Machine-learning estimates, not calculations

Within ML-estimated HSE06 hybrid DFT, a tungsten–titanium defect pair (W_Hf–Ti_Hf) in monoclinic hafnium oxide is found to have a binding energy (positive if they attract) (Ti_Hf(-1) + W_Hf(0) → Ti_Hf–W_Hf(-1)) of 0.04 eV.

Within surrogate HSE06 hybrid DFT, In on C's site next to interstitial F in 4H-SiC (P63mc) (remark: shallow levels aren't counted) is found to have a transition level above valence band (+2/+1) of 0.69 eV.

Within ML-predicted HSE06 hybrid DFT, N_i migration in YOF (yttrium oxyfluoride) (R-3m) (rhombohedral, triply positive) is found to have a migration barrier of 1.3 eV.

Within ML-estimated r2SCAN meta-GGA, migration of the Ga_O–Vac_O pair in LiTaO3 (lithium tantalate) (R3c) (rhombohedral, singly negative) is found to have a migration barrier of 3.21 eV.

A copper–sulfur defect pair (Cu_i–S_Se) in ZnSe (zinc selenide) was studied in ML-estimated HSE06 hybrid DFT (remark: shallow levels aren't counted), where its transition level above valence band (+1/-1) equals 2.29 eV.

A strontium–gold defect pair (Sr_C–Au_C) in cubic diamond (carbon) was studied in surrogate HSE06 hybrid DFT, where its binding energy (positive if they attract) (Au_C(-1) + Sr_C(-1) → Au_C–Sr_C(-2)) equals 4.46 eV.

Cd_i migration in ZrO2 (zirconia) (P21/c) (monoclinic, doubly positive) was studied in estimated r2SCAN meta-GGA, where its migration barrier equals 2.38 eV.

Au_i migration in BN (boron nitride) (F-43m) (zinc-blende, singly positive) was studied in ML-HSE06 hybrid DFT, where its migration barrier equals 1.23 eV.

Within estimated HSE06 hybrid DFT, a magnesium–gallium defect pair (Mg_Ga–Ga_O) in monoclinic gallium oxide (remark: shallow levels aren't counted) is found to have a transition level above valence band (+2/0) of 3.03 eV.

Within surrogate HSE06 hybrid DFT, a titanium–rhenium defect pair (Ti_Al–Re_Al) in sapphire (alumina) (remark: shallow levels aren't counted) is found to have a transition level above valence band (+4/+3) of 0.69 eV.

Sn on Si's site next to Zn on Si's site in β-Si3N4 (P63/m) was studied in ML-HSE06 hybrid DFT, where its binding energy (positive if they attract) (Fermi level at the valence band's top) equals 0.22 eV.

A tellurium–calcium defect pair (Te_O–Ca_Zn) in InGaZnO4 (IGZO) (P2/m) (long-range-ordered alloy) was studied in ML-estimated HSE06 hybrid DFT (remark: shallow levels aren't counted), where its transition level above valence band (+1/0) equals 1.28 eV.

Within surrogate r2SCAN meta-GGA, migration of the Re_Si–Vac_Si pair in Si (silicon) (singly negative) is found to have a migration barrier of 2.08 eV.

A nitrogen–tin defect pair (N_i–Sn_Ge) in Ge (germanium) was studied in ML-HSE06 hybrid DFT (remark: shallow levels aren't counted), where its transition level above valence band (0/-1) equals 0.67 eV.

Ta_i migration in ZnTe (zinc telluride) (doubly positive) was studied in surrogate r2SCAN meta-GGA, where its migration barrier equals 1.62 eV.

Within estimated HSE06 hybrid DFT, a hydrogen–germanium defect pair (H_i–Ge_Ti) in rutile titanium dioxide (remark: shallow levels aren't counted) is found to have a transition level above valence band (+1/0) of 3.2 eV.

Within ML-estimated HSE06 hybrid DFT, a sodium–oxygen defect pair (Na_i–O_S) in zinc-blende ZnS (F-43m) is found to have a binding energy (positive if they attract) (Fermi level at the valence band's top) of 0.16 eV.

A sodium–calcium defect pair (Na_Ga–Ca_Ga) in GaN (gallium nitride) was studied in ML-estimated HSE06 hybrid DFT, where its binding energy (positive if they attract) (between neutral defects) equals 0.93 eV.

Within ML-estimated r2SCAN meta-GGA, Cu_i migration in Si2N2O (disilicon dinitride oxide) (Cmc21) (orthorhombic, doubly positive) is found to have a migration barrier of 0.43 eV.

Within ML-estimated HSE06 hybrid DFT, a sodium–gallium defect pair (Na_Hf–Ga_Hf) in ordered Hf0.5Zr0.5O2 (Pc) (long-range-ordered alloy) (remark: shallow levels aren't counted) is found to have a transition level below conduction band (0/-1) of 4.55 eV.

P migration by the vacancy mechanism in HfSiO4 (I41/amd) (zircon-type, on O's site, paired with a vacancy of O, charge -1) was studied in ML-estimated HSE06 hybrid DFT, where its migration barrier equals 4.13 eV.

Within ML-estimated HSE06 hybrid DFT, P on La's site next to Si on La's site in hexagonal La2O3 (P-3m1) (remark: shallow levels aren't counted) is found to have a transition level above valence band (+1/-1) of 4.31 eV.

Migration of the P_O–Vac_O pair in In2O3 (indium oxide) (Ia-3) (bixbyite, singly positive) was studied in surrogate HSE06 hybrid DFT, where its migration barrier equals 2.2 eV.

Cd on In's site next to interstitial Mn in zinc-blende InP (F-43m) was studied in estimated HSE06 hybrid DFT, where its binding energy (positive if they attract) (Cd_In(-1) + Mn_i(+1) → Cd_In–Mn_i(0)) equals 0.59 eV.